Machine-learning estimates, not calculations

Fm-3m Pd(100) on Pm-3n Mo3Ga(110) was studied in ML-estimated r²SCAN+rVV10, where its work of separation per unit area equals 4.84 J m⁻².
Within ML-estimated r²SCAN+rVV10, cubic Cr3Si(111)/hexagonal YGa2(0001) is found to have a work of separation per unit area of 3.36 J m⁻².
Pb(111) in contact with α-cristobalite-structured SiO2(111) was studied in ML-estimated r²SCAN+rVV10 (remark: this method failed a lab check: a work of adhesion's change between two substrates), where its interface separation energy equals 0.4 J m⁻².
cubic ScAuSn(100)/orthorhombic BaH2(001) was studied in ML-estimated r²SCAN+rVV10, where its work of separation per unit area equals 1.22 J m⁻².